Crystal	Space group	Method	Maximum polar LO phonon wavenumber [1/cm]
Na2LaPuSe4	P2/m	ML-r2SCAN and r2SCAN+rVV10	213